Neural-network predictions for possibly hypothetical materials (not simulated directly):

When a cubic La2O3(110)/CoSi(111) junction is calculated with ML-r2SCAN+rVV10 (remark: this method failed a lab check), the interfacial work of separation is 1.9 J/m2.